Surrogate-model predictions

{"compound": "Na(110) on CaCd₂P₂(0001)", "method": "ML-estimated r2SCAN+rVV10", "remark": "this method failed a lab check: work of separation", "work of separation W_sep [J/m2]": 0.67}
{"compound": "Pnma TiSi(001) on P2/c InTaO4(11-1)", "method": "ML-estimated r2SCAN+rVV10", "remark": "this method failed a lab check: work of separation", "work of separation W_sep [J/m2]": 1.89}
{"compound": "Pm-3m HfRu(110) on Pa-3 PdSb2(110)", "method": "ML-estimated r2SCAN+rVV10", "work of separation W_sep [J/m2]": 2.99}
{"compound": "Ni(110) on CoGa(110)", "method": "ML-estimated r2SCAN+rVV10", "work of separation W_sep [J/m2]": 3.76}
{"compound": "Ba(110) in contact with FeSi-structured CoSi(001)", "method": "ML-estimated r2SCAN+rVV10", "remark": "this method has passed no lab check, and failed one on pairs that react", "work of separation W_sep [J/m2]": 2.18}
{"compound": "NbB(111) on LiPb(011̄2)", "method": "ML-estimated r2SCAN+rVV10", "work of separation W_sep [J/m2]": 1.87}
{"compound": "ErAs(100) on ThO₂(110)", "method": "ML-estimated r2SCAN+rVV10", "remark": "this method failed a lab check: work of separation", "work of separation W_sep [J/m2]": 0.97}
{"compound": "ThN(100) on CuAu₃(110)", "method": "ML-estimated r2SCAN+rVV10", "work of separation W_sep [J/m2]": 2.49}
{"compound": "Cu₆Sn₅(100) on NbGa₃(101)", "method": "ML-estimated r2SCAN+rVV10", "work of separation W_sep [J/m2]": 2.37}
{"compound": "Pd₄Se(001) on YB₂(101̄1)", "method": "ML-estimated r2SCAN+rVV10", "work of separation W_sep [J/m2]": 3.96}
{"compound": "CuAl₂(110) on TaNi₃(001)", "method": "ML-estimated r2SCAN+rVV10", "work of separation W_sep [J/m2]": 4.08}
{"compound": "TaTe₂(201̄) on NbPd₃(112)", "method": "ML-estimated r2SCAN+rVV10", "work of separation W_sep [J/m2]": 1.51}
{"compound": "fcc Co(110) on Ir(110)", "method": "ML-estimated r2SCAN+rVV10", "work of separation W_sep [J/m2]": 4.43}
{"compound": "TiC(100) on SrGa₄(112)", "method": "ML-estimated r2SCAN+rVV10", "work of separation W_sep [J/m2]": 1.8}
{"compound": "Ga(010) in contact with O-ended delafossite-structured PdCoO₂(0001)", "method": "ML-estimated r2SCAN+rVV10", "remark": "this method has passed no lab check, and failed one on pairs that react", "work of separation W_sep [J/m2]": 3.21}
{"compound": "Pm-3m TbHg(110) on P63/mcm Nb5N6(0001)", "method": "ML-estimated r2SCAN+rVV10", "work of separation W_sep [J/m2]": 2.57}
{"compound": "Pt₃Te₄(0001) on V(100)", "method": "ML-estimated r2SCAN+rVV10", "work of separation W_sep [J/m2]": 2.17}
{"compound": "R-3 Ba2BiSbO6(10-11) on Pn-3m Cu2O(111)", "method": "ML-estimated r2SCAN+rVV10", "work of separation W_sep [J/m2]": 1.12}
{"compound": "TiN(100) on MnPt(001)", "method": "ML-estimated r2SCAN+rVV10", "work of separation W_sep [J/m2]": 2.33}
{"compound": "HoTl(111) on CoAl(111)", "method": "ML-estimated r2SCAN+rVV10", "work of separation W_sep [J/m2]": 3.45}
{"compound": "BaAg₂(011) on Ti₃Ge(101)", "method": "ML-estimated r2SCAN+rVV10", "work of separation W_sep [J/m2]": 1.67}
{"compound": "NiAl(110) on N-ended Ti3AlN(111) (antiperovskite structure)", "method": "ML-estimated r2SCAN+rVV10", "remark": "this method has passed no lab check, and failed one on pairs that react", "work of separation W_sep [J/m2]": 2.76}
{"compound": "In(110) on Hf₅Te₄(110)", "method": "ML-estimated r2SCAN+rVV10", "work of separation W_sep [J/m2]": 0.96}
{"compound": "Fm-3m Au(110) on P-43m Cu3NbS4(110)", "method": "ML-estimated r2SCAN+rVV10", "remark": "this method failed a lab check: work of separation", "work of separation W_sep [J/m2]": 1.09}